* La4HfAs5 (space group I4): ML-r2SCAN+rVV10 plasma frequency 2.8 eV
* Ti6Ge2Cu (space group P-62m): ML-r2SCAN meta-GGA plasma frequency 2.7 eV